Estimates, from a fitted model

Columns: ML-estimated electrical resistivity [μΩ·cm]; ML-estimated volume per atom [Å³]; ML-estimated bulk modulus [GPa]; ML-estimated θ_D [kelvins]; ML-estimated melting temperature T_m [K]
Gd6TiBi2: 213 29.3 49.0 185 1617
MgV6Sn6: 163 18.08 117 384 1469
MgB1.86C0.14: 19.7 9.65 144 1027 1948
IrFeVGe: 377 13.07 219 280 1565
Ta0.97Mo0.03 (Im-3m, #229): 19.2 18.01 199 259 3142
Na2ScPb: 138 26.3 33.8 212 1068
Pr3AlC2: 158 22.0 78 300 1675
Mg2Zr (P6222, #180): 43.2 22.6 61 346 1241
Mn2Al: 58 12.41 150 576 1540
Hf2SiS: 41.6 17.46 158 363 2275
Hf4S3: 91 18.98 127 297 2278
Mo2Ge2C: 71 13.80 193 443 1757
Dy3GaPb: 102 27.0 63 232 1615
EuGa9Co2: 34.8 17.22 84 296 1036
CaVSe3: 440 22.4 51 226 1273
PtMnO2: 10.3 11.76 187 362 1922